Approximate values: calculated results with some random noise added.

This section concerns the V_Zn–N_Te complex in ZnTe (remark: N_Te–v_Zn can rearrange into a lower defect), whose binding energy (positive if they attract) (between neutral defects) in approximate HSE is about 0.5 eV.
The approximate HSE data give the binding energy (positive if they attract) (between neutral defects) for the Ti_Si–Si_C complex in 4H-SiC as 0.53 eV.
If you need the binding energy (positive if they attract) (between neutral defects) for N on O's site next to a vacancy of O in alpha-SnO (P4/nmm), approximate HSE gives about 0.40 eV.
Approximate HSE puts the binding energy (positive if they attract) (between neutral defects) for the Mg_B–B_N complex in h-BN (P6_3/mmc) at about 3.27 eV.
For reference, the approximate HSE binding energy (positive if they attract) (between neutral defects) for the Te_As–Te_As complex in GaAs is about 0.02 eV.
Within approximate HSE, the binding energy (positive if they attract) (between neutral defects) for the Mg_In–Mg_In complex in cubic In2O3 comes to about 1.62 eV.
The binding energy (positive if they attract) (between neutral defects) that approximate HSE assigns to the Mo_In–Al_In complex in bixbyite In2O3 is about 0.1 eV.
Based on approximate HSE, the binding energy (positive if they attract) (between neutral defects) for the O_i–Sn_Si complex in low quartz (SiO2) is estimated at 0.02 eV.
